cubic MgS (magnesium sulfide) (space group Pn-3m, #224), (100) surface plane by ML-r2SCAN+rVV10 → ionization potential 6.07 eV
Pd3Au2In4 (space group C2/m) by ML-r2SCAN → shear modulus 27.3 GPa
crystalline Pu$_{3}$OsN$_{4}$ in contact with a-SiO$_{2}$ by ML-r2SCAN (remark: a learned potential made the glass) → unrelaxed work of separation 1.37 J/m²
monoclinic HfTi$_{2}$O$_{6}$ (space group C2/m, #12) by ML-HSE06 → predicted band gap 4.59 eV